Estimates, from a fitted model

# ML-estimated volume per atom [Å³]; ML-estimated formation enthalpy per atom [eV/atom]
UO$_3$Pd$_2$ = 13.07 -2.0
Y6NiU10 [P-1] = 25.2 -0.04
Sc$_{0.99}$Np$_{0.01}$ = 25.1 -0.13
Np$_2$Sc$_3$Ge$_2$ = 22.5 -0.65
Sr$_3$U$_2$As$_4$O$_{19}$ = 14.91 -2.5
NaUH8S2O4F4 = 12.16 -1.7
Rb$_2$Th$_{0.7}$W$_{0.3}$F$_6$ = 17.31 -3.5
PuMoIO5 = 17.30 -2.3
Cs$_2$RbThNiCl$_9$ = 30.4 -2.1
U4Ta2CBr10 = 27.5 -1.4
La2USnO6 [Pnma] = 15.88 -3.3
As2Se7Th = 27.5 -0.62
UPt2Sn = 20.0 -0.77
ThSi2Pd2 = 17.57 -0.9
NpI$_8$Ag$_4$F$_2$O$_3$ = 28.6 -0.9